Surrogate-model predictions for known or invented materials

Crystal & Symmetry & Case & Theory & Remark & Result \\
\hline
Ba0.5Pb0.5HfO3/YIn0.75Lu0.25O3 on SrTiO3(001) & - & - & an ML model of a dielectric-dependent hybrid with spin–orbit coupling & this method failed a lab check & hole barrier from the first layer into the second 0.23 eV \\
CsLi$_{4}$Hg$_{4}$Zn$_{5}$BeAl$_{5}$Te$_{20}$ & No. 82 & - & ML-DFT (r2SCAN) & - & formation energy -0.63 eV per atom \\
bilayer of CdBr$_{2}$ & - & - & ML-r2SCAN+rVV10 & this method failed a lab check & work of separation 0.185 J/m² \\
amorphous Si73Al21Ti6 oxide & - & - & ML-DFT (r2SCAN) & a learned potential made the glass & predicted gap with tail states 3.43 eV \\
a-SiO$_{2}$/a-HfO$_{2}$ interface with Al–Ba oxide interlayer (cation ratio 50:50) & - & - & ML-DFT (r2SCAN) & a learned potential made the glass; this method failed a lab check; the HfO2 is largely crystalline & threshold shift -0.737 V \\
MgZnSe$_{2}$ & No. 31 & Al at the Zn position (AlZn) & ML-r2SCAN+rVV10 with HSE06 band edges & further charges may be stable & transition level above valence band (+1/0) 2.96 eV \\
ZnBe$_{2}$Se$_{3}$ & No. 9 & Tl at the Be position (TlBe), Δμ at the growth limit of lowest defect ΔH$_{f}$ & ML-r2SCAN+rVV10 with HSE06 band edges & further charges may be stable & formation energy with Fermi level in mid gap 1.64 eV \\
RbAuSe & No. 63 & H interstitial defect (H$_{i}$) & ML-r2SCAN+rVV10 with HSE06 band edges & further charges may be stable & transition level above valence band (+1/0) 1.08 eV \\
Rb$_{3}$NbS$_{4}$ & No. 217 & (110) surface, from the bulk band edges & ML-DFT (r2SCAN) & - & ionization energy 4.68 eV \\
Pd$_{3}$Ti/a-HfO$_{2}$ stack & - & - & ML-DFT (r2SCAN) & a learned potential made the glass & unrelaxed work of separation 1.95 J/m² \\
amorphous In$_{0.61}$Zr$_{0.39}$O$_{0.938}$N$_{0.505}$ & - & - & ML-DFT (r2SCAN) & a learned potential made the glass & static dielectric constant 22.9 \\
ML GeS/Ni(111) interface & - & - & ML-r2SCAN+rVV10 & - & unrelaxed work of separation 2.14 J/m² \\
WO2 & P63/mmc & (0001) surface & ML-RPBE & - & adsorption energy of H by RPBE 1.69 eV \\
IrGeS & P21/c & - & ML-DFT (r2SCAN) & - & electronic permittivity 15.6 \\
junction between GaN and Mg$_{x}$Zn$_{1-x}$O (x = 0.0625) on GaN(0001) & - & - & ML-HSE06 with spin–orbit coupling & this method failed a lab check & hole barrier from the first layer into the second -0.05 eV \\
Sr$_{2}$HgWO$_{6}$ & No. 87 & - & ML-hybrid DFT (HSE06) & - & predicted band gap 3.35 eV \\
ML α-In$_{2}$Se$_{3}$ (tetrahedral In down)/RhTe$_{2}$ interface & - & - & ML-r2SCAN+rVV10 & - & unrelaxed work of separation 0.28 J/m² \\
MgCdBe$_{2}$Te$_{4}$ & No. 121 & - & ML-DFT (r2SCAN) & - & predicted band gap 2.36 eV \\
Ge/a-B$_{0.6}$Mg$_{0.4}$O$_{1.3}$ interface & - & - & ML-r2SCAN with hybrid band edges & a learned potential made the glass; this method failed a lab check & electron barrier 3.95 eV \\
ML MoSSe (S side down)/Ta$_{2}$Se interface & - & - & ML-r2SCAN+rVV10 & - & unrelaxed work of separation 0.37 J/m² \\
amorphous Ge$_{42}$Sb$_{39}$Se$_{19}$ & - & - & ML-r2SCAN+rVV10 & a learned potential made the glass & formation energy 0.07 eV/atom \\
Sc$_{10}$Tl$_{2}$In$_{2}$SbPd$_{9}$ & No. 99 & - & ML-DFT (r2SCAN) & - & formation energy -0.83 eV per atom \\
Sm2MnTiO6 & P21/c & - & ML-r2SCAN+U & - & formation energy -3.39 eV per atom \\
PrGa$_{2}$Si$_{2}$Pd$_{5}$ & No. 5 & - & ML-DFT (r2SCAN) & - & plasma frequency 3.61 eV \\
PtY$_{2}$ & No. 123 & (100) surface & ML-DFT (r2SCAN) & - & work function 3.03 eV \\
hexagonal Cr$_{2}$AlC(0001) on top of orthorhombic ZrSi(010) & - & - & ML-r2SCAN+rVV10 & this method failed a lab check & work of separation 4.32 J/m² \\
YLa4Se8 & C2/m & - & ML-hybrid DFT (HSE06) & - & predicted band gap 0.04 eV \\
Rh$_{5}$InAl$_{6}$ & No. 65 & - & ML-DFT (r2SCAN) & - & bulk modulus 179 GPa \\
LiAlSnS4 & I-4 & Zn on Li's site & ML-r2SCAN with HSE06 band edges & further charges may be stable & transition level above valence band (0/-1) 2.96 eV \\
Im-3m V(110) on P63mc PbI2(0001) & - & - & ML-r2SCAN+rVV10 with HSE06 band edges & this method failed a lab check & electron barrier 0.42 eV \\
tetragonal Nb$_{3}$Si(100)/trigonal CaMg$_{2}$Sb$_{2}$(0001) Schottky contact & - & - & ML-r2SCAN+rVV10 with HSE06 band edges & this method failed a lab check & electron barrier 0.48 eV \\
amorphous In60Si25Zr15 oxide & - & - & ML-r2SCAN+rVV10 & a learned potential made the glass & density 5.53 g/cm³ \\